Estimates, from a fitted model

Table. ML-estimated Vickers hardness H_V [GPa].
O6Pb: 2.1
Nb2Y: 2.6
Ga3MnNd: 4.2
B12S0.08Se0.92: 31
H4Li2O6W: 2.1
Ag6Hg3P4Se12: 1.4
Ti0.09Nb0.91C: 29
Hf2O7Sm2: 13
InZr2: 4.6
La2O8SbV: 5.2
MnSn4: 1.8
CaSm2Ga2S7: 3.8
Mn2.15Ir5Si0.1B1.9: 6.8
GaH9C3: 1.3
La3GaN: 3.4
AgCeS3Sr: 2.1
Nb1.62Mg1.38: 2.2
B4FePr: 19
Ir0.993Pd0.009Os0.006Sb0.993S0.993: 13
As0.18Al0.82S: 4.1
Al12Gd5Ge6Mg5Ni4: 5.0
CeCo2Sn2: 4.4
Cd4CrPr: 2.2
C5HfNbScTaTi (space group #225): 28